Neural-network predictions for known or invented materials (not simulated directly).

PaLi₃Se₄ in P2/c, No. 13 | ML-r²SCAN | effective mass of holes: 1.26 mₑ
GaSb₃Te₆ in Cm, No. 8 | ML-r2SCAN+rVV10 | effective mass of holes: 0.285 mₑ
CeLa₃Rb₄Se₈ in P1̄, No. 2 | ML-r2SCAN+rVV10 | effective mass of holes: 48 mₑ
MnHfCa₃AsN₃ in Pmn2₁, No. 31 | ML-r²SCAN | effective mass of holes: 2.54 mₑ
Pb₃Li₂Br₈ in C2/m, No. 12 | ML-r2SCAN+rVV10 | effective mass of holes: 1.43 mₑ
ZnUS₃ in R3c, No. 161 | ML-r2SCAN+rVV10, without spin-orbit coupling, averaged at 300 K, over all directions | avg. mh*: 4.6 mₑ
NiSe₂C₂N₂ in C2/m, No. 12 | ML-r2SCAN+rVV10 | effective mass of holes: 1.26 mₑ
LaGdPu2O8 in P21/c | ML-r2SCAN+U | effective mass of holes: 4.7 mₑ
H₇C₅S₂N₃O₅ in P2₁/m, No. 11 | ML-r2SCAN+rVV10 | effective mass of holes: 6.2 mₑ
C14H8In2 in P21/c | ML-r2SCAN+rVV10 | effective mass of holes: 2.54 mₑ
C₁₂H₂₂O₂ in P2₁, No. 4 | ML-r2SCAN+rVV10 | effective mass of holes: 10.0 mₑ
RbTlAl2Br8 in R-3 | ML-r2SCAN+rVV10 | effective mass of holes: 5.2 mₑ